Estimates, from a fitted model

For each compound: ML-estimated bulk modulus B [GPa]; ML-estimated atomic volume [Å³]; ML-estimated thermal conductivity k [W/(cm K)]; ML-estimated Debye temperature Θ_D [K]
Fe0.2Cd0.8O, 149, 12.65, 0.0466, 340
NaAuO2 (sodium aurate), 67, 13.10, 0.051, 280
Cd(NaO)2, 66, 13.96, 0.0466, 380
ZnN2, 80, 12.82, 0.074, 410
Nb2La3Sb5Se2, 78, 26.1, 0.0367, 250
SmV0.99Ti0.01O4, 123, 14.00, 0.072, 410
NaSc0.99Nb0.01SiO4, 111, 11.79, 0.0395, 630
PtOs3O6, 289, 11.14, 0.312, 360